compound & space group & method & static dielectric constant \\
\hline
Na3Nd3Cu4Te6S2 & P-42_1m & ML-r²SCANh & 14.4 \\
Ba2Sc3Ag9Ge3O18 & P1 & ML-r²SCAN+U and HSE06 & 15.2 \\
platinum(II) sulfide & P4_2/m & ML-r²SCAN & 18.6 \\
LuScO2I2 & C2/m & ML-r²SCAN+rVV10 and HSE06 & 11.0 \\
Ag2Mo3Sn4Si3O24 & P1 & ML-r²SCAN & 10.9 \\
Mg2Hg3SeS4 & I-4m2 & ML-r²SCAN & 14.0 \\
CI & P4_2/ncm & ML-r²SCAN and r²SCAN+rVV10 & 6.20 \\
Ba3CaSe2O9 & C2/c & ML-r²SCAN & 18.8 \\
Hg5CuO6 & C2/m & ML-r²SCAN+U and HSE06 & 10.8 \\
CuP3O9 & Cc & ML-r²SCAN & 9.2 \\
Pr2EuTi2MoO11 & P21 & ML-r²SCAN, with HSE06's ε∞ & 44.2 \\
RbNaCrO4 & P31c & ML-r²SCAN & 5.95 \\
Pb4La2O11 & P2_1/c & ML-r²SCAN and HSE06 & 20.6 \\
Ge4Ni3Ti5O16 & P4bm & ML-r²SCAN+U, with HSE06's ε∞ & 19.3 \\
C16H15NO2 & P1 & ML-r²SCAN & 3.82 \\
ScAl2InO6 & P6_3cm & ML-r²SCAN & 12.1 \\
Y8Si3Ge3S24 & Pc & ML-r²SCANh & 15.3 \\
HoAl3C3 & P1 & ML-r²SCAN & 41.0 \\
Ca5Si2As2 & Cmce & ML-r²SCANh & 18.2 \\
Ge3Bi2Te3O6 & P2_1/c & ML-r²SCAN+D4 & 19.8 \\
RbCsEr4Ta2W4O24 & P-1 & ML-PBE0 & 11.4 \\
sodium hexafluoroarsenate & R-3 & ML-r²SCAN+U and HSE06 & 4.05 \\
Mn3In2Ni2Mo2O14 & Cc & ML-r²SCAN+U and HSE06 & 16.6 \\
Ti2ON2 & P1 & ML-r²SCAN & 49.7 \\